# Predictions of a model fitted to DFT for known or invented materials

According to ML-r2SCAN and HSE06, MnTe (space group P63mc) has a high-frequency dielectric constant of 5.95.